| compound | symmetry | theory | predicted E_onset − Eg [eV] |
|---|---|---|---|
| Ca3Tl2TeRuO11 | P-31c | ML-r2SCAN shifted to the HSE06 gap | 0.12 |
| CsMgGaF6 | Imma | ML-r2SCAN shifted to the HSE06 gap + spin-orbit coupling | 0.32 |
| KRb2CdH5 | I4/mcm | ML-r2SCAN shifted to the HSE06 gap | 0.19 |
| MgBaS2 | Pmc2_1 | ML-r2SCAN shifted to the HSE06 gap | 0.56 |